Rough figures, taken from calculations and perturbed at random.

For the work per unit area to separate the interface without relaxation of a crystalline Mo3TaC4/a-HfSiO4 gate stack, with 4.5 interfacial O atoms per nm² (remark: a learned potential made the glass), approximate r2SCAN meta-GGA yields 1.62 J/m2.
Our approximate r²SCAN+rVV10 estimate of the energy per unit area to separate the interface into unrelaxed slabs for monolayer BiOBr on 1T-TaS2 is about 0.24 J/m2.
The entry for the ZrSiS/1L-MoTe2 junction records the approximate r²SCAN+rVV10 energy per unit area to separate the interface into unrelaxed slabs as 0.1 J/m2.
The approximate r²SCAN+rVV10 number for the energy per unit area to separate the interface into unrelaxed slabs of the TiTe2/1L-SnSe junction is 0.12 J/m2.
Approximate r²SCAN+rVV10 puts the energy per unit area to separate the interface into unrelaxed slabs for the TiC (100)/1L-PdS2 junction at 0.56 J/m2.
With the approximate r2SCAN meta-GGA functional, the work per unit area to separate the interface without relaxation for a largely disordered Tl3Mo/a-ZrO2 gate stack, with 7 interfacial O atoms per nm² (remark: a learned potential made the glass) works out to about 2.28 J/m2.
Here the work per unit area to separate the interface without relaxation for a Hf3Nb/a-ZrO2 gate stack (remark: a learned potential made the glass) is given by approximate r2SCAN meta-GGA as about 3.95 J/m2.
Note on the TaC (100)/1L-α-In2Se3 (octahedral In down) junction (remark: the sheet didn't stay whole): energy per unit area to separate the interface into unrelaxed slabs with approximate r²SCAN+rVV10 is 1.9 J/m2.
With the approximate r²SCAN+rVV10 functional, the energy per unit area to separate the interface into unrelaxed slabs for the Zn (10-10)/1L-MoTe2 junction works out to about 0.76 J/m2.
Modelling a crystalline Mo/a-Al2O3 gate stack, with 2 interfacial O atoms per nm² (remark: a learned potential made the glass) with approximate r2SCAN meta-GGA, one finds that the work per unit area to separate the interface without relaxation is about 2.29 J/m2.
The approximate r2SCAN meta-GGA prediction for the work per unit area to separate the interface without relaxation of a crystalline Zr3ScN4/a-ZrO2 gate stack, with 2 interfacial O atoms per nm² (remark: a learned potential made the glass) is 4.18 J/m2.
